According to ML-r2SCAN+rVV10 with HSE06 band edges, CuPd(110) on Li3PO4(110) (lithiophosphate structure) has a Φ$_{Bn}$ of 5.0 eV.
According to ML-r2SCAN, the (010) surface plane of La$_{2}$Cu$_{6}$Si$_{3}$P$_{10}$C$_{6}$ in P$\bar{1}$, no. 2 has an ionization energy of 4.6 eV.
At the ML-r2SCAN+rVV10 with HSE06 band edges level, Bi(0001) on CuAlO$_{2}$(01$\bar{1}$2) (delafossite type) shows a Φ$_{Bn}$ of 1.7 eV.
At the ML-r2SCAN level, the francium zinc fluoride Fr$_{4}$Zn$_{3}$F$_{10}$ in Cmce, no. 64 shows an E$_{form}$ of -2.8 eV atom⁻¹.